Surrogate-model predictions

ZrO2, +2 state of interstitial Ba atoms, monoclinic | estimated HSE06 | rate-limiting migration barrier 1.99 eV
bixbyite Sc2O3, Hf interstitial, q = 0 | estimated HSE06 | migration barrier 2.02 eV
BN, Na on B moving with a neighbouring V_B with charge -5, zinc-blende | ML-estimated r2SCAN | migration enthalpy 3.43 eV
β-Si3N4, diffusing B interstitials, q = +3 | ML-estimated r2SCAN | migration barrier 0.71 eV
Hf0.5Zr0.5O2 in hafnia's polar orthorhombic form, with Hf and Zr in alternate (001) planes, Fe interstitial in the +4 charge state | estimated r2SCAN | energy barrier for diffusion (excluding formation) 2.67 eV
CdTe (F-43m), Ti migration by the interstitial mechanism, zinc-blende, charge +3 | estimated r2SCAN | migration barrier 1.22 eV
polar orthorhombic HfO2, -3 state of interstitial N | estimated HSE06 | diffusion barrier 1.31 eV
TiSi2 (Fddd), W_Si-V_Si pair, C54 | surrogate r2SCAN | migration barrier 1.87 eV